Rough figures, taken from calculations and perturbed at random

When a Mg–Ti defect pair (Mg(Hf)–Ti(Hf)) in ordered Hf0.5Zr0.5O2 (space group Pc) (an ordered alloy) is calculated with approximate hybrid DFT (HSE06), the (-3/-4) charge transition level above the VBM is 5.02 eV.

When a Cl–H defect pair (Cl(O)–H(i)) in cuprite (cuprous oxide) is calculated with approximate hybrid DFT (HSE06), the (+1/0) charge transition level above the VBM is 0.41 eV.